A fitted model's guesses for real and hypothetical materials (not calculations):

With an ML model of the study of a defect (r2SCAN, against HSE06's band edges), we obtain for F in an interstitial position (F_i) in zinc oxide (ZnO) (space group Fm-3m, No. 225) (remark: further charges may be stable) an E_form (mid-gap Fermi level, growth conditions favoring the defect) of 3.14 eV.